Crystal & Space group & System & Functional & Remark & Result \\
\hline
InP/In0.25Ga0.75As0.25Sb0.75 heterojunction, strained to In0.5625Al0.4375P (001) & - & - & ML-HSE06 with spin–orbit coupling & this method failed a lab check & CBO (In0.25Ga0.75As0.25Sb0.75 − InP) 0.2 eV \\
K9ZrTl3Si3S17 & C2/c & - & ML-HSE06 & - & clamped-ion dielectric permittivity ε(∞) 4.3 \\
NaCoO2 & P1 & (011) surface & ML-r²SCAN & - & surface energy per unit area 0.7 J m-2 \\
Zn4Mg4SrTeS9 & P-1, #2 & - & ML-r²SCAN & - & effective mass of electrons 0.4 m_e \\
F-43m ZnSe(110) covered by P-3m1 HfTe2(0001) & - & - & ML-r2SCAN+rVV10 & this method failed a lab check & work of interfacial separation 0.2 J m-2 \\
GaYBa2O5 & P21/c, #14 & - & ML-r²SCAN & - & E_f -3.0 eV/atom \\
a-S28Si19Te53 & - & - & ML-r2SCAN+rVV10 & a learned potential made the glass & Young's modulus 16 GPa \\
SnPb2I6 & P-6m2 & - & ML-r2SCAN+rVV10 & - & E_f -0.6 eV/atom \\
HfAg3 & Pmmn & - & ML-r²SCAN & - & estimated E_gap 0.0 eV \\
Fe5Hf2GeB2 & P4/mbm, #127 & - & ML-r²SCAN & - & plasma energy ħω_p 2.0 eV \\
Sn2SrO3 & Pnma, #62 & - & ML-r2SCAN+rVV10 & - & hole effective mass mp* 1.1 m_e \\
magnesium orthovanadate & Pcc2, #27 & - & ML-HSE06 & - & estimated E_gap 4.9 eV \\
Mn2ThTe2C & I4/mmm, #139 & - & ML-r²SCAN & - & electrical resistivity at 300 K 92 uOhm cm \\
Ti3Pb/amorphous SiO2 & - & - & ML-r²SCAN & a learned potential made the glass & work of separation with slabs frozen at the interface geometry 0.7 J m-2 \\
ScNaCs2F6 & R-3m, #166 & - & ML-r²SCAN & - & εs 7 \\
InAuZr6 & P4/mmm, #123 & - & ML-r²SCAN & - & bulk elastic modulus 108 GPa \\